Properties predicted by machine learning for possibly hypothetical materials

Calculations on Pr3Pd3In4 (I-43d) with ML-r²SCAN+rVV10 yield a ΔHf of -0.77 eV atom⁻¹.
With ML-r²SCAN+rVV10, we obtain for a (110)-oriented Rb3Ga6Sn7As4 surface (F-43m) a specific surface energy of 0.58 J/m^2.